Estimates, from a fitted model

# ML-estimated coefficient of thermal expansion [ppm/°C]; ML-estimated enthalpy of formation [eV/atom]; ML-estimated Young modulus [GPa]; ML-estimated Debye characteristic temperature [K]; ML-estimated atomic volume [Å³]
Hf2SeN (P63/mmc): 8.6, -1.66, 251, 370, 15.36
Sn0.7In0.3: 20.9, -0.04, 40.4, 150, 27.1
As2BaC2MgO11: 11.3, -2.06, 96, 420, 12.54
GaH9C3POF3: 28.4, -0.81, 13.1, 250, 10.42
SrLi0.85K0.15AlF6: 18.2, -3.89, 75, 420, 12.85
V3Ce3Al4: 11.0, -0.31, 94, 280, 20.6
RbYb(WO4)2: 10.2, -2.76, 131, 340, 13.48
K2Cr3S10: 19.3, -0.83, 42.1, 270, 21.7